Estimates for ideal, clean interfaces

- ThGe(100) [Fm-3m]/LuMg(100) [Pm-3m] interface: surrogate r²SCAN+rVV10 work of separation 2.19 J/m²
- Pm-3m NiAl(110) on Pnma CsPbBr3(010): surrogate r²SCAN+rVV10 (remark: this method failed a lab check: work of separation) work of separation 0.56 J/m²
- Cs2PtCl6(110) [Fm-3m]/IrF3(10-14) [R-3c] interface: surrogate r²SCAN+rVV10 work of separation 1.01 J/m²
- P4/mbm Hf3Si2(110) on Fm-3m SnTe(110): surrogate r²SCAN+rVV10 (remark: this method failed a lab check: work of separation) work of separation 2.55 J/m²
- Pnma YCuS2(001) on R-3m Sr2NBr(0001): surrogate r²SCAN+rVV10 work of separation 0.92 J/m²
- Ibam SiSe2(110) on Cmcm Sr2Ta2O7(010): surrogate r²SCAN+rVV10 work of separation 0.23 J/m²
- Au(100) [Fm-3m]/ZrB12(110) [Fm-3m] interface: surrogate r²SCAN+rVV10 work of separation 2.95 J/m²
- SrHg(110) [Pm-3m]/Co3O4(110) [Fd-3m] interface: surrogate r²SCAN+rVV10 (remark: this method failed a lab check: work of separation) work of separation 3.15 J/m²